Neural-network predictions for materials that may not exist:

| Crystal | Space group | Case | Method | Remark | Trap level E_t − E_v (0/1-) [eV] |
|---|---|---|---|---|---|
| Ce6Y3AlN12 | Pm, No. 6 | N-on-Y antisite | ML-r2SCAN with HSE06 band edges | further charges may be stable | 1.37 |
| ordered Mg0.25Cd0.75O | P-43m, No. 215 | Li substituting for Cd | ML-r2SCAN with HSE06 band edges | further charges may be stable | 0.66 |
| Y8BiSb7Te24 | P21/m | Ca on Y's site | ML-r2SCAN+rVV10 with HSE06 band edges | further charges may be stable | 0.02 |
| Sm4Hf3O12 | P1 | Sm vacancy | ML-HSE06 | further charges may be stable; 4f levels left out | 1.48 |
| CaZrO3 | P1, No. 1 | Li substituting for Ca | ML-r2SCAN with HSE06 band edges | further charges may be stable | 1.08 |
| Rb2ZnSiSe4 | I-4, No. 82 | Li substituting for Zn | ML-r2SCAN with HSE06 band edges | further charges may be stable | 0.71 |
| Y3Al5O12 | Ia-3d, No. 230 | Mg substituting for Y | ML-r2SCAN with HSE06 band edges | further charges may be stable | 1.58 |
| Sc2Se3 | Fddd, No. 70 | Co substituting for Sc | ML-r2SCAN with HSE06 band edges | further charges may be stable | 0.50 |
| CdSiAsP | Cc | Al on Si's site | ML-r2SCAN with HSE06 band edges | further charges may be stable | 0.01 |
| Sr3As4 | Fdd2, No. 43 | C substituting for As | ML-HSE06 | further charges may be stable | 1.00 |
| Ba6YLu2Sb3O18 | P21/c, No. 14 | Ba-on-Y antisite | ML-r2SCAN with HSE06 band edges | further charges may be stable | 1.08 |
| ZnMo2O7 | P21, No. 4 | H at an interstitial site | ML-r2SCAN with HSE06 band edges | further charges may be stable | 4.52 |
| RbTmO2 | R-3m, No. 166 | C substituting for O | ML-HSE06 | further charges may be stable; 4f levels left out | 3.53 |
| BaCa3SiN4 | I41/a, No. 88 | Ca-on-Ba antisite | ML-r2SCAN with HSE06 band edges | further charges may be stable | 2.80 |
| HgSb2O4 | P42/mbc, No. 135 | Si substituting for Sb | ML-HSE06 | further charges may be stable | 1.82 |
| Ba3Ca2Mg4Sb6 | P2/c, No. 13 | Pt substituting for Ca | ML-r2SCAN+rVV10 with HSE06 band edges | further charges may be stable | 0.36 |
| CdGa2Si3O10 | P21/m, No. 11 | Li substituting for Cd | ML-HSE06 | further charges may be stable | 0.87 |
| ZnGeP2 | I-42d, No. 122 | Ge interstitial | ML-HSE06 | further charges may be stable | 1.61 |
| ZrSnS3 | Pnma, No. 62 | Sn-on-Zr antisite | ML-r2SCAN+rVV10 with HSE06 band edges | further charges may be stable | 1.32 |
| InN | P63mc | Mg on In's site | ML-HSE06 | further charges may be stable | 0.04 |
| ordered Ga0.5Al0.5F3 | R-3, No. 148 | Si substituting for Al | ML-DD-RSH-CAM | further charges may be stable | 9.34 |
| Ca2ScAsS6 | P21/c, No. 14 | Ca-on-Sc antisite | ML-r2SCAN with HSE06 band edges | further charges may be stable | 0.22 |
| AlSiO3 | P-31m, No. 162 | N substituting for O | ML-HSE06 | further charges may be stable | 2.24 |
| GaF3 | Cmcm, No. 63 | Mg substituting for Ga | ML-r2SCAN with HSE06 band edges | further charges may be stable | 2.91 |
| C36H38 | P-1, No. 2 | H vacancy | ML-r2SCAN with HSE06 band edges | further charges may be stable | 3.55 |
| RbUO3I | P21/m, No. 11 | Rb-on-I antisite | ML-HSE06 | further charges may be stable | 2.24 |
| Au2CdSiTe4 | I-42m, No. 121 | Si-on-Au antisite | ML-r2SCAN+rVV10 with HSE06 band edges | further charges may be stable | 0.74 |
| CdSiP2 | I-42d | S on Cd's site | ML-r2SCAN with HSE06 band edges | further charges may be stable | 1.10 |
| WS2 | Imm2, No. 44 | S vacancy | ML-DD-RSH-CAM | further charges may be stable | 1.11 |
| t-ZrO2 | - | Mn substituting for Zr | ML-r2SCAN with HSE06 band edges | further charges may be stable | 2.36 |
| MgV2O6 | Pbcn | Si on V's site | ML-HSE06 | further charges may be stable | 1.38 |